formula, space group, method, result
Ba10Bi4O3, I4/mmm, "ML-r2SCAN+rVV10, quasi-harmonic to first order", mean linear thermal expansion at 300 K by r2SCAN 17.2 10⁻⁶/K
KNb13O33, P1, ML-DFT (r2SCAN), mean linear thermal expansion at 300 K 3.8 ppm/K
monoclinic YCuGe₂, P2₁/m, "ML-r2SCAN, quasi-harmonic to first order", mean linear thermal expansion at 300 K by r2SCAN 13.7 10⁻⁶/K
orthorhombic AgHg₂GaS₄, Pmn2₁, ML-DFT (r2SCAN), mean linear thermal expansion at 300 K 6.3 ppm/K
tetragonal Y₁₂Cu₂Si₃Ag, I4/mmm, ML-DFT (r2SCAN), mean linear thermal expansion at 300 K 11.0 ppm/K
hexagonal Mo₅AsAuN, P6₃mc, ML-DFT (r2SCAN), mean linear thermal expansion at 300 K 7.5 ppm/K
hexagonal MgAl₆Zn₂Fe₃Te₁₂, P6₃mc, ML-r2SCAN+rVV10, mean linear thermal expansion at 300 K 7.0 ppm/K
monoclinic ordered ZrNiMo₀.₅W₀.₅N₄, Cc, "ML-r2SCAN, quasi-harmonic to first order", mean linear thermal expansion at 300 K by r2SCAN 5.2 10⁻⁶/K
Mg2SiO4, Fd-3m, ML-r2SCAN+U, mean linear thermal expansion at 300 K 6.8 ppm/K
monoclinic Sc₇ZnSi₁₄Ge₂, C2/m, ML-DFT (r2SCAN), mean linear thermal expansion at 300 K 11.2 ppm/K
orthorhombic SrAu₃In₃, Pmmn, ML-DFT (r2SCAN), mean linear thermal expansion at 300 K 18.2 ppm/K
tetragonal Ti₂As, I4₁/amd, "ML-r2SCAN, quasi-harmonic to first order", mean linear thermal expansion at 300 K by r2SCAN 8.4 10⁻⁶/K
orthorhombic SbICl₂, Pnma, "ML-r2SCAN+rVV10, quasi-harmonic to first order", mean linear thermal expansion at 300 K by r2SCAN 35.3 10⁻⁶/K
trigonal MnZn₄Te₅, P3₁12, "ML-r2SCAN, quasi-harmonic to first order", mean linear thermal expansion at 300 K by r2SCAN 8.6 10⁻⁶/K
LaMnAs2, R-3m, "ML-r2SCAN, quasi-harmonic to first order", mean linear thermal expansion at 300 K by r2SCAN 12.8 10⁻⁶/K
MgZrP2, I-42d, "ML-r2SCAN, quasi-harmonic to first order", mean linear thermal expansion at 300 K by r2SCAN 3.3 10⁻⁶/K
cubic Fe₃PbNb, Pm3̄m, "ML-r2SCAN, quasi-harmonic to first order", mean linear thermal expansion at 300 K by r2SCAN 13.6 10⁻⁶/K
rhombohedral Hf₅Ti₂C₃, R3̄m, ML-DFT (r2SCAN), mean linear thermal expansion at 300 K 5.9 ppm/K
monoclinic LuCrBC, Cm, "ML-r2SCAN, quasi-harmonic to first order", mean linear thermal expansion at 300 K by r2SCAN 6.3 10⁻⁶/K
trigonal HgGa₂S₂, P3m1, "ML-r2SCAN, quasi-harmonic to first order", mean linear thermal expansion at 300 K by r2SCAN 13.6 10⁻⁶/K
hexagonal Na₃Ni₂Be₁₃, P6̄m2, "ML-r2SCAN, quasi-harmonic to first order", mean linear thermal expansion at 300 K by r2SCAN 14.8 10⁻⁶/K
hexagonal FeIr₂Cu, P6̄, "ML-r2SCAN, quasi-harmonic to first order", mean linear thermal expansion at 300 K by r2SCAN 8.9 10⁻⁶/K
hexagonal Y₅Ge₃, P6₃/mcm, ML-DFT (r2SCAN), mean linear thermal expansion at 300 K 10.4 ppm/K
cubic Ti₂SnSb₂, Fm3̄m, "ML-r2SCAN, quasi-harmonic to first order", mean linear thermal expansion at 300 K by r2SCAN 11.4 10⁻⁶/K
tetragonal Sr₂SiO₄ (distrontium silicate), I4/mmm, ML-DFT (r2SCAN), mean linear thermal expansion at 300 K 10.2 ppm/K
cubic LuCo₂, Fd3̄m, "ML-r2SCAN, quasi-harmonic to first order", mean linear thermal expansion at 300 K by r2SCAN 15.2 10⁻⁶/K
orthorhombic Hf₈Ti₃Ta₅Ga₁₂, Cmm2, "ML-r2SCAN, quasi-harmonic to first order", mean linear thermal expansion at 300 K by r2SCAN 8.1 10⁻⁶/K
cubic TeSi, Fd3̄m, ML-DFT (r2SCAN), mean linear thermal expansion at 300 K 11.5 ppm/K
orthorhombic ordered TiGe₀.₂₅Si₁.₇₅, I2₁2₁2₁, ML-DFT (r2SCAN), mean linear thermal expansion at 300 K 9.9 ppm/K
orthorhombic Zr₂Zn₃Al₃, Pmmm, "ML-r2SCAN, quasi-harmonic to first order", mean linear thermal expansion at 300 K by r2SCAN 11.2 10⁻⁶/K
Li6Mg3Tl, P21/m, ML-DFT (r2SCAN), mean linear thermal expansion at 300 K 29.4 ppm/K
BaV2O6, Pnma, ML-DFT (r2SCAN), mean linear thermal expansion at 300 K 13.4 ppm/K